Estimated by a model fitted to DFT

formula & functional & remark & work of separation (WoS) [J m-2] \\
\hline
Zr$_2$Si(101)/LuTaO$_4$(010) interface & ML-r2SCAN+rVV10 & this method failed a lab check: work of separation & 1.3 \\
TiN(100)/RbLuSe$_2$(0001) interface & ML-r2SCAN+rVV10 & this method failed a lab check: work of separation & 0.2 \\
Ti$_3$SiC$_2$(0001)/LaZn(100) interface & ML-r2SCAN+rVV10 & - & 3.1 \\
GaP(111)B/Nd$_2$O$_3$(01-11) interface & ML-r2SCAN+rVV10 & - & 1.2 \\
HfRu(100)/Cu$_2$CdGeTe$_4$(001) interface & ML-r2SCAN+rVV10 & this method failed a lab check: work of separation & 2.8 \\
Ca$_3$VN$_3$(010)/LiNbO$_2$(0001) interface & ML-r2SCAN+rVV10 & - & 1.4 \\
Cu$_3$Au(100)/SrTiO$_3$(110) interface & ML-r2SCAN+rVV10 & this method failed a lab check: work of separation & 1.2 \\
CoAl(111)/Gd$_3$BiO$_3$(20-1) interface & ML-r2SCAN+rVV10 & this method failed a lab check: work of separation & 2.9 \\
ZrC(100)/Hf$_2$Si(101) interface & ML-r2SCAN+rVV10 & - & 2.9 \\
Pmmn TaNi3(001) on I41/amd YSi2(101) & ML-r2SCAN+rVV10 & - & 3.6 \\
PdGe(011)/Gd$_2$BiO$_2$(001) interface & ML-r2SCAN+rVV10 & - & 2.3 \\
LaPt$_2$(111)/SrTiN$_2$(001) interface & ML-r2SCAN+rVV10 & this method failed a lab check: work of separation & 1.2 \\